According to ML-r²SCAN, glassy Al₂₁.₇Y₁₀.₄Si₆.₆O₆₁.₃ (remark: a learned potential made the glass) has a static relative permittivity of 10.1.
According to ML-r²SCAN+rVV10, CsK₂RbSn₄O₆ [Pm] has a predicted band gap E_g of 1.78 eV.
At the ML-r²SCAN level, Y₃Mn₄Si₄ [Immm] shows an elastic shear modulus of 70 GPa.
At the ML-r²SCAN+rVV10 level, glassy Si₂₀.₂Al₁₀.₇Hf₈.₇O₃₃.₂N₂₇.₂ (remark: a learned potential made the glass) shows a density of 4.65 g/cc.